| Compound | Symmetry | Method | Predicted E<sub>gap</sub> [eV] |
|---|---|---|---|
| Mn<sub>2</sub>Ru<sub>3</sub>O<sub>10</sub> | Immm | ML-HSE | 0.1 |
| GaCu<sub>2</sub>Pt<sub>2</sub>F<sub>14</sub> | P2<sub>1</sub>/c | ML-HSE | 2.4 |
| Mn<sub>3</sub>Cd<sub>4</sub>Co<sub>2</sub>O<sub>12</sub> | Fd-3m | ML-HSE | 1.7 |
| BaMoAs2 | I-42d | ML-HSE | 0.0 |